Task: estimate the ML-r2SCAN result for a-Co93Zr7 (remark: a learned potential made the glass).
Answer: density 8.69 g/cm^3

Q: What does ML-r2SCAN+rVV10 give for melt-quenched amorphous As28Sb24Zn31Se17 (remark: a learned potential made the glass)?
A: The density is 5.42 g/cm^3.

Q: What does ML-r2SCAN+rVV10 give for amorphous B43Al36Bi21 oxide (remark: a learned potential made the glass)?
A: The density is 4.35 g/cm^3.

Q: What does ML-r2SCAN+rVV10 give for melt-quenched amorphous 85.2Nb2O5-14.8HfO2 (mol%) (remark: a learned potential made the glass)?
A: The density is 4.44 g/cm^3.

Task: estimate the ML-r2SCAN+rVV10 result for melt-quenched amorphous 65.2Al2O3–26.1HfO2–8.7Nb2O5 (mol%) (remark: a learned potential made the glass).
Answer: density 4.63 g/cm^3

Q: What does ML-r2SCAN+rVV10 give for amorphous Si56Cr37Ta7 oxide (remark: a learned potential made the glass)?
A: The density is 3.34 g/cm^3.

Q: What does ML-r2SCAN+rVV10 give for melt-quenched amorphous 41.8In2O3–39.7ZnO–18.4TiO2 (mol%) (remark: a learned potential made the glass)?
A: The density is 6.26 g/cm^3.

Task: estimate the ML-r2SCAN+rVV10 result for melt-quenched amorphous As10Te72In18 (remark: a learned potential made the glass).
Answer: density 5.71 g/cm^3

Task: estimate the ML-r2SCAN+rVV10 result for amorphous Sn43Zn24Ga22Hf11 oxide (remark: a learned potential made the glass).
Answer: density 6.55 g/cm^3

Task: estimate the ML-r2SCAN+rVV10 result for amorphous Ga19Si23Ge10Se48 (remark: a learned potential made the glass).
Answer: density 4.19 g/cm^3

Task: estimate the ML-r2SCAN+rVV10 result for melt-quenched amorphous Si0.58Zr0.3Al0.12O1.585N0.237 (remark: a learned potential made the glass).
Answer: density 3.38 g/cm^3

Task: estimate the ML-r2SCAN+rVV10 result for melt-quenched amorphous 52.6SnO2–30.4GeO2–12.3Nb2O5–4.7In2O3 (mol%) (remark: a learned potential made the glass).
Answer: density 5.53 g/cm^3

Q: What does ML-r2SCAN give for a-Zr71Si22Mo7 (remark: a learned potential made the glass)?
A: The density is 6.28 g/cm^3.

Task: estimate the ML-r2SCAN+rVV10 result for melt-quenched amorphous 39.9Al2O3–54.5GeO2–5.6SiO2 (mol%) (remark: a learned potential made the glass).
Answer: density 3.72 g/cm^3

Q: What does ML-r2SCAN+rVV10 give for melt-quenched amorphous Sb43Ge6Se42Te9 (remark: a learned potential made the glass)?
A: The density is 5.38 g/cm^3.

Q: What does ML-r2SCAN+rVV10 give for melt-quenched amorphous 68ZnO–32HfO2 (mol%) (remark: a learned potential made the glass)?
A: The density is 7.13 g/cm^3.

Task: estimate the ML-r2SCAN+rVV10 result for melt-quenched amorphous Si20Se52Ge28 (remark: a learned potential made the glass).
Answer: density 4.01 g/cm^3

Q: What does ML-r2SCAN give for a-Co69B17Fe14 (remark: a learned potential made the glass)?
A: The density is 8.28 g/cm^3.

Task: estimate the ML-r2SCAN+rVV10 result for melt-quenched amorphous 82Sc2O3-18B2O3 (mol%) (remark: a learned potential made the glass).
Answer: density 3.58 g/cm^3

Task: estimate the ML-r2SCAN+rVV10 result for amorphous As27Se40Te17S16 (remark: a learned potential made the glass).
Answer: density 4.38 g/cm^3

Task: estimate the ML-r2SCAN+rVV10 result for melt-quenched amorphous 80B2O3-15Li2O-5Y2O3 (mol%) (remark: a learned potential made the glass).
Answer: density 2.26 g/cm^3

Q: What does ML-r2SCAN give for amorphous Ni55N29P16 (remark: a learned potential made the glass)?
A: The density is 6.19 g/cm^3.

Q: What does ML-r2SCAN+rVV10 give for melt-quenched amorphous 42.7HfO2–35.4ZrO2–17.7SnO2–4.2P2O5 (mol%) (remark: a learned potential made the glass)?
A: The density is 6.98 g/cm^3.

Task: estimate the ML-r2SCAN+rVV10 result for melt-quenched amorphous S45Ge30Se25 (remark: a learned potential made the glass).
Answer: density 3.16 g/cm^3